* In0.6875Ga0.3125As0.5P0.5/Al0.3125In0.6875As heterojunction on In0.82Al0.18As(001): ML-HSE06 + SOC (remark: this method failed a lab check) valence band lineup (In0.6875Ga0.3125As0.5P0.5 measured from In0.6875Al0.3125As) 0.07 eV
* In0.1875Al0.0625Ga0.75As/In0.1875Al0.0625Ga0.75As0.875Sb0.125 heterojunction on InP(001): ML-HSE06 + SOC (remark: this method failed a lab check) valence band lineup (In0.1875Al0.0625Ga0.75As measured from In0.1875Al0.0625Ga0.75As0.875Sb0.125) -0.09 eV